Approximate values: calculated results with some random noise added.

According to approximate HSE06 hybrid DFT, the migration barrier in all three dimensions for diffusion of O-site Cl via O vacancies in bixbyite Sc2O3 (charge state +1) (remark: At the lowest form or the saddle a carrier is only weakly bound, and spreads over much of the supercell) equals 3.1 eV.
Approximate HSE06 hybrid DFT migration barrier in all three dimensions for B interstitial migration in zinc-blende CdTe (charge state +1): about 0.69 eV.
What does approximate r2SCAN meta-GGA give for the migration barrier E_m in the [0 1 0] direction of vanadium migration by the interstitial mechanism in Al2O3 (C2/m, θ-phase, charge +3, unpaired electrons: 2)? about 0.74 eV.
The approximate r2SCAN meta-GGA result for the migration energy barrier E_m parallel to the (0 0 1) plane of vanadium migration by the interstitial mechanism in BN (P63/mmc, hexagonal, charge +2, unpaired electrons: 3) is about 1.38 eV.
Approximate r2SCAN meta-GGA puts the migration barrier E_m in the [0 0 1] direction for diffusion of N-site P via N vacancies in β-Si3N4 (charge state +1) (remark: At the highest saddle the closed shell isn't the lowest electronic state) at 4.7 eV.
The approximate HSE06 hybrid DFT value of the migration barrier in all three dimensions for vanadium interstitial migration in diamond-cubic C (charge state 0, unpaired electrons: 1) is 1.90 eV.
